A fitted model's guesses

With ML-r²SCAN+rVV10, we obtain for a N2OSnZn2(100) slab (space group Cmc2_1, no. 36) a VBM depth below vacuum of 5.68 eV. Calculations on Ba2PtGe2 (barium platinum germanide) (space group Amm2, no. 38) with ML-DFT-r2SCAN yield a formation energy per atom of -0.78 eV atom⁻¹. With ML-DFT-r2SCAN, we obtain for a neutral vacancy on the Se sublattice in IrSb6Se2 (space group P-62m, no. 189) (μ_Se at the Se-rich limit) a formation enthalpy of 1.48 eV. With ML-r²SCAN+rVV10 with HSE06 band edges, we obtain for the LaInO3(100)/GeS(100) heterojunction a hole barrier from LaInO3 into GeS of -2.59 eV. With ML-r²SCAN with hybrid band edges, we obtain for a-Hf0.6Sc0.4O1.8 on SiGe (remark: a learned potential made the glass; this method failed a lab check) an electron barrier from SiGe into Hf0.6Sc0.4O1.8 of 2.05 eV. Calculations on Sr2HfFe4O10 (strontium hafnium iron oxide) (space group Amm2, no. 38) with ML-r²SCAN0 yield an electronic contribution to the dielectric constant of 4.16. With ML-r²SCAN+rVV10, we obtain for a Mg6STe5(10-10) slab (space group P31m, no. 157) a VBM depth below vacuum of 6.12 eV. With ML-DFT-r2SCAN, we obtain for Sr2Cu4Dy3Sn (space group P-4m2) a plasma energy of 2.70 eV. With ML-r²SCAN+rVV10, we obtain for Cu(111) covered by Yb3Si5(10-10) (remark: this method failed a lab check) a separation work of 2.63 J m⁻². Calculations on Ti0.8Si0.11Ge0.09O2 glass with ML-DFT-r2SCAN (remark: a learned potential made the glass) yield an εs of 21.6. With ML-DFT-r2SCAN, we obtain for La in the W matrix (T = 600 K) a GB segregation free energy of -2.70 eV. With ML-r²SCAN+rVV10 with HSE06 band edges, we obtain for a Ru4Si3(010) contact to PbBrF(001) (remark: this method failed a lab check) a Schottky barrier height for electrons of 0.45 eV.